Mo<sub>16</sub>Ta<sub>18</sub>RaAs<sub>4</sub> (space group P4/mmm, tetragonal) by ML-r2SCAN+rVV10 => formation energy with SOC -0.26 eV/atom
Y2Pd3CuGa4 (space group P-4m2) by ML-r2SCAN meta-GGA => unscreened plasma energy (minimum over polarisation directions) 3.96 eV
Sc2CoGe2 (space group R-3m) by ML-r2SCAN meta-GGA => root mean square (RMS) electron velocity on the Fermi surface 2.77 ×10⁵ m/s
Cu<sub>3</sub>Au(111)/SiC(11−20) (4H type) by ML-r2SCAN+rVV10 (remark: this method failed a lab check) => contact angle 57 deg
Ba2Sc2In2PtRh (space group R3m) by ML-r2SCAN meta-GGA => density of states at the Fermi level 0.711 per eV per atom
BaSeF<sub>6</sub> (space group R-3m, rhombohedral) by ML-r2SCAN and r2SCAN+rVV10 => linear birefringence 0.034
CdBr<sub>2</sub> (space group R-3m, rhombohedral) by ML-HSE06 hybrid DFT => estimated min. direct gap (incl. SOC) 4.00 eV
Te<sub>4</sub>Pt<sub>6</sub>SeS (space group Imm2, orthorhombic) by ML-r2SCAN meta-GGA => interband imaginary permittivity ε″ at 1 eV 18.3
Pd<sub>4</sub>CaLa<sub>3</sub> (space group R-3m, rhombohedral) by ML-r2SCAN meta-GGA => ρ·λ 15.1 ×10⁻¹⁶ Ω m²
CoMg<sub>2</sub>F<sub>6</sub> (space group R3, rhombohedral) by ML-r2SCAN+U => net magnetization 0.285 T
PbNi<sub>8</sub> (space group P-3m1, trigonal) by ML-r2SCAN meta-GGA => C<sub>abs</sub>/V of a small sphere in water (400–700 nm) 17.4 μm²/μm³
ordered Ba<sub>0.75</sub>Sr<sub>0.25</sub>Ni<sub>2</sub>F<sub>6</sub> (space group P3m1, trigonal) by ML-r2SCAN+U shifted to the HSE06 gap => index of refraction for c-polarized light (589 nm) 1.57
AcAsO<sub>2</sub>Po (space group Cm, monoclinic) by ML-r2SCAN meta-GGA => max. energy harvesting FoM 5.39 GPa
Cu<sub>3</sub>La<sub>2</sub>Sr (space group P4/mmm, tetragonal) by ML-r2SCAN meta-GGA => longitudinal sound velocity 3.42 km/s
Ti<sub>4</sub>AuNi (space group P4/mmm, tetragonal) by ML-r2SCAN meta-GGA => colour parameter L* 81.6
Ru<sub>2</sub>ZrNbH<sub>6</sub> (space group R-3m, rhombohedral) by ML-r2SCAN meta-GGA => atomic volume 8.63 Å³/atom